Estimated by a model fitted to DFT

LaSn$_3$(110)/YB$_4$(001) interface by ML-r2SCAN+rVV10 → work of separation 2.52 J/m²
P-3m1 Sb2Te(0001) on F-43m BAs(111)B by ML-r2SCAN+rVV10 (remark: this method failed a lab check: work of separation) → work of separation 0.51 J/m²